monoclinic VTlSi₂S₇ [#5] / ML-r2SCAN shifted to the HSE06 gap / predicted absorption edge offset above E_g: 0.087 eV
Cs2KLa3Cu3O9 [C2/m] / ML-r2SCAN shifted to the HSE06 gap / static electronic birefringence: 0.33